Approximate values: calculated results with some random noise added.

For a CdI<sub>2</sub>/BiBrTe heterobilayer (remark: this method failed a lab check: barrier for holes), the E<sub>v</sub>(BiBrTe) - E<sub>v</sub>(CdI<sub>2</sub>) at the approximate r2SCAN+rVV10 with HSE06 band edges level of theory is about 0.65 eV.
The table lists the approximate DFT-HSE06 pairing energy for neutral pair from neutral constituents (isolated defects minus complex) for Ge on Al's site next to Si on Al's site in wurtzite AlN (P63mc) as about 1.54 eV.
If you need the E<sub>v</sub>(SnSe<sub>2</sub>) - E<sub>v</sub>(BiTeBr) for BiTeBr on SnSe2 (remark: this method failed a lab check: barrier for holes), approximate r2SCAN+rVV10 with HSE06 band edges gives 0.49 eV.
In this work, the unrelaxed W<sub>sep</sub> for crystalline MgMo/a-Al<sub>2</sub>O<sub>3</sub>, interfacial oxygen 2 nm⁻² (remark: a learned potential made the glass) at the approximate DFT-r2SCAN level is 2.3 J m-2.
Density functional theory with approximate r2SCAN (Ansatz, on a learned potential's structure, mesh ang: 32) puts the segregation energy per point defect for a Σ13(134) iridium grain boundary with F substituted at the spacious site, N substituted at the compressed site and one C atom in interstitial void 3 at about -1.1 eV.
The lowest energy found at a separation of 4.56 Å relative to the nearest-neighbor pair (charge state -3) obtained with approximate DFT-r2SCAN for Li on Zn's site next to a vacancy of Zn in wurtzite ZnO (P63mc) is -0.44 eV.
For the Si<sub>Al</sub>–Si<sub>Al</sub> complex in AlN (remark: at or just beyond a band edge in HSE06), we find the approximate PBE0 (0/2-) thermodynamic transition level above the valence band edge to be about 6.45 eV.
Approximate DFT-HSE06 puts the (2+/+) thermodynamic transition level above the valence band edge for the In<sub>Ga</sub>–P<sub>N</sub> complex in GaN at -0.2 eV.
We report the approximate DFT-r2SCAN (0/2-) thermodynamic transition level above the valence band edge for Mg on Al's site next to Si on Al's site in theta-Al2O3 (C2/m) as about 5.7 eV.
Approximate DFT-HSE06 predicts the interfacial segregation energy relative to bulk In<sub>0.25</sub>Ga<sub>0.75</sub>N for B_Ga or B_In at the In<sub>0.25</sub>Ga<sub>0.75</sub>N/GaN(0001) interface (2.85×10¹⁴ per cm²) to be about -0.1 eV.
The approximate DFT-r2SCAN value of the metastable (6+/5+) thermodynamic transition level above the valence band edge for the N<sub>O</sub>–H<sub>i</sub> complex in anatase TiO<sub>2</sub> (I4<sub>1</sub>/amd) (remark: N_O–H_i(+6) may not be converged) is 2.04 eV.
Turning to Si_Al or Si_In at the In<sub>0.5</sub>Al<sub>0.5</sub>As/InP(001) interface (1.43×10¹⁴ per cm²), the approximate DFT-r2SCAN energy at the In site in bulk InP relative to the main interface site amounts to about 0.08 eV.
Modelling Al on Zn's site next to N on Se's site in zinc-blende ZnSe (F-43m) with approximate DFT-HSE06, one finds that the pairing energy for neutral pair from neutral constituents (isolated defects minus complex) is 3.27 eV.
